Values estimated by a neural network for known or invented materials (not simulated directly).

With ML-r2SCAN+rVV10, we obtain for triclinic Ir₈As₈Te₃Se₅ (P1) a mean lattice thermal conductivity with one isotope of each element at 300 K by the Boltzmann equation in r2SCAN of 17.6 W/(m K).
Calculations on orthorhombic CsFMoAs₄ (Pbcm) (temperature: 300) with ML-r²SCAN yield a mean lattice thermal conductivity with one isotope of each element at 300 K by the Boltzmann equation in r2SCAN of 2.01 W/(m K).
With ML-r²SCAN, we obtain for cubic Ga₂₆BiAs₂₇ (F4̄3m) a mean lattice thermal conductivity with one isotope of each element at 300 K by the Boltzmann equation in r2SCAN of 15.4 W/(m K).
Calculations on ZnGa2Te4 (Cccm) with ML-r²SCAN yield a mean lattice thermal conductivity with one isotope of each element at 300 K by the Boltzmann equation in r2SCAN of 3.8 W/(m K).
Calculations on aluminogermanate sodalite Na₄Al₃Ge₃O₁₂I (at 300 K) with ML-r²SCAN yield an isotopically pure lattice thermal conductivity of 2.90 W/(m K).
With ML-r2SCAN+U, we obtain for tetragonal Mg₁₅VZnFeO₁₈ (P4/mmm) (at 300 K) an isotopically pure lattice thermal conductivity of 26.2 W/(m K).
With ML-r²SCAN, we obtain for cubic Ca₂Sn (Fm3̄m) (at 300 K) an isotopically pure lattice thermal conductivity of 5.8 W/(m K).
Calculations on K4ZnPdS4 (Pmma) (at 300 K) with ML-r²SCAN yield an isotopically pure lattice thermal conductivity of 1.49 W/(m K).
With ML-r²SCAN, we obtain for trigonal AuGa₃O₆ (P3) (at 300 K) an isotopically pure lattice thermal conductivity of 7.3 W/(m K).
Calculations on Mg2BeSe3 (Cc) (at 300 K) with ML-r2SCAN+rVV10 yield an isotopically pure lattice thermal conductivity of 15.9 W/(m K).
With ML-r²SCAN, we obtain for tetragonal La₂Sb₂Th₅O₁₀ (I4/mmm) (temperature: 300) a mean lattice thermal conductivity with one isotope of each element at 300 K by the Boltzmann equation in r2SCAN of 5.8 W/(m K).
With ML-r²SCAN, we obtain for triclinic LaCuW₂O₈ (P1̄) (at 300 K) an isotopically pure lattice thermal conductivity of 1.85 W/(m K).
Calculations on orthorhombic LaBi₂TaO₇ (Imma) with ML-r²SCAN yield a mean lattice thermal conductivity with one isotope of each element at 300 K by the Boltzmann equation in r2SCAN of 1.36 W/(m K).
Calculations on monoclinic TaInFeRuO₈ (P2₁/m) (temperature: 300) with ML-r²SCAN yield a mean lattice thermal conductivity with one isotope of each element at 300 K by the Boltzmann equation in r2SCAN of 5.3 W/(m K).
With ML-r2SCAN+rVV10, we obtain for Ni4B9Br6N9Cl2 (P-1) (at 300 K) an isotopically pure lattice thermal conductivity of 6.7 W/(m K).
Calculations on Na4Np3PuS8 (R-3m) (temperature: 300) with ML-r²SCAN yield a mean lattice thermal conductivity with one isotope of each element at 300 K by the Boltzmann equation in r2SCAN of 2.93 W/(m K).
With ML-r²SCAN, we obtain for CaTiO3 (P21/c) a mean lattice thermal conductivity with one isotope of each element at 300 K by the Boltzmann equation in r2SCAN of 3.7 W/(m K).
With ML-r²SCAN, we obtain for tetragonal MgZnGe₂P₄ (I4̄) a mean lattice thermal conductivity with one isotope of each element at 300 K by the Boltzmann equation in r2SCAN of 24.4 W/(m K).
With ML-r²SCAN, we obtain for hexagonal CuCa(SeO₄)₂ (P6₃/m) (at 300 K) an isotopically pure lattice thermal conductivity of 1.86 W/(m K).
Calculations on Ba8SbAs7I56 (P-1) (at 300 K) with ML-r²SCAN yield an isotopically pure lattice thermal conductivity of 0.240 W/(m K).
With ML-r2SCAN+rVV10, we obtain for hexagonal Ba₂Mn₂As₂O (P6₃/mmc) (at 300 K) an isotopically pure lattice thermal conductivity of 5.0 W/(m K).
Calculations on cubic Na₆Zn₃(AsO₄)₄ (I4̄3d) (at 300 K) with ML-r2SCAN+U yield an isotopically pure lattice thermal conductivity of 1.21 W/(m K).
With ML-r²SCAN, we obtain for orthorhombic SrYGaO₄ (Pnma) (at 300 K) an isotopically pure lattice thermal conductivity of 7.7 W/(m K).
Calculations on C5H10ErNO8 (P21) (at 300 K) with ML-r2SCAN+rVV10 yield an isotopically pure lattice thermal conductivity of 1.27 W/(m K).